* Mg5ZnO6 (C2/m), interstitial O: ML-HSE06 (remark: further charges may be stable) (+1/0) defect level above the top of the valence band 0.51 eV
* Ga3InN4 (Pm), Si on Ga's site: ML-HSE06 (remark: further charges may be stable) (+1/0) defect level above the top of the valence band 2.19 eV
* tetragonal Li₃NaSiO₄ (I4₁/a, #88), F atom occupying an O lattice site: ML-r2SCAN with HSE06 band edges (remark: further charges may be stable) (+1/0) defect level above the top of the valence band 5.21 eV
* Na3Tm2InSe6 (C2/m), Sn on In's site: ML-DD-RSH-CAM (remark: further charges may be stable; 4f levels left out) (+1/0) defect level above the top of the valence band 1.49 eV